Learned estimates of DFT results (not simulated directly).

Compound & Space group & Functional & Result \\
\hline
RbHSnOF₄ & P2₁, #4 & ML-DFT-r2SCAN & phonon band center 445 cm^-1 \\
RbGeClO₆ & P312, #149 & ML-DFT-r2SCAN & m*_pol (electron) 1.56 m_0 \\